{"formula": "LaMg₃Al₈", "sg": "P3m1, #156", "xc": "ML-r2SCAN", "formation enthalpy [eV atom⁻¹]": -0.16}